Please note that all values here are machine-learned estimates of the indicated method's results, not actual calculations or measurements. Some random noise has been added.

According to ML-predicted DFT (r2SCAN), the film-substrate work of separation (including relaxation, with the impurity remaining on the surface where it is more stable) for In(101) bonded to Al-terminated 211 MAX-type Ti2AlN(0001) with 1.29 ML of C in between (remark: not checked against measurements) equals 0.50 J/m2.
For the binding energy (positive = bound) for neutral defects for a pair made of substitutional gallium on the titanium site and an oxygen monovacancy in anatase titanium dioxide, the ML-predicted hybrid DFT (HSE06) value is 3.2 eV.
In ML-predicted DFT (r2SCAN), the interface segregation energy associated with the N-on-Si substitution in the interfacial region of Y/Si(111) (remark: an idealized interface) is -1.5 eV.
The binding energy E_b (neutral pair from neutral constituents, isolated defects minus complex) obtained with ML-predicted hybrid DFT (HSE06) for a Sn_Si-S_i pair in zincblende Si0.5Ge0.5 (F-43m, No. 216, ordered alloy structure) is 0.5 eV.
For a system consisting of Be substituting for Te next to one Pt atom adsorbed on the sheet in ML MoTe2, the ML-predicted hybrid DFT (HSE06) pair binding energy (energy of the isolated neutral defects minus that of the neutral pair) is 2.40 eV.
Q: What is the ML-predicted r2SCAN+rVV10 interfacial work of separation for the V(110)/rock salt-type NaF(001) boundary decorated with an amount of F equivalent to 0.10 ML (remark: this method failed a lab check: a work of adhesion's change between two substrates)? A: about 0.5 J/m2.
